# Predictions of a model fitted to DFT for known or invented materials (not first-principles results)

Au(001) on KCl(110) (rock salt structure)
functional: ML-r2SCAN+rVV10 with HSE06 band edges
electron barrier: 3.36 eV

TiO2-terminated strontium titanate (001) (cubic perovskite structure) covered by silver(001)
functional: ML-r2SCAN+rVV10 with HSE06 band edges
electron barrier: 0.20 eV

ZrMo2O8 (C2/c), (001) surface
functional: ML-DFT-r2SCAN
ionization energy: 8.40 eV

amorphous O-Al-H (19 at.% Al and 6 at.% H, balance O, 2.812 g/cm3)
functional: ML-r2SCAN+rVV10
remark: a learned potential made the glass
formation energy: -1.43 eV/atom

LiSnF3 (P21/c)
functional: ML-DFT-HSE06
electronic permittivity: 2.76

trititanium aluminide (20-21)/bismuth diselenide (100)
functional: ML-r2SCAN+rVV10 with HSE06 band edges
remark: this method failed a lab check
electron barrier: 0.45 eV

Zr4H12N14O2 (P21/c)
functional: ML-DFT-HSE06
estimated band gap: 3.03 eV

amorphous (Si$_{0.87}$Hf$_{0.13}$)O$_2$
functional: ML-DFT-r2SCAN
remark: a learned potential made the glass
static dielectric constant: 4.71

Mn₂CeP₂ (I4/mmm, #139)
functional: ML-DFT-r2SCAN
plasma frequency: 1.37 eV

CaSnAsP (I2$_1$2$_1$2$_1$, No. 24), V$_\text{As}$
functional: ML-DD-RSH-CAM
remark: further charges may be stable
transition level above valence band (+1/0): 0.75 eV

BiCrSnO$_6$ (P4$_2$nm, No. 102)
functional: ML-DFT-HSE06
estimated band gap: 1.85 eV

Zn₄Be₄TeSeS₆ (C2/c, #15)
functional: ML-DFT-r2SCAN
mean lattice thermal conductivity with one isotope of each element at 300 K by the Boltzmann equation in r2SCAN: 13.9 W/(m K)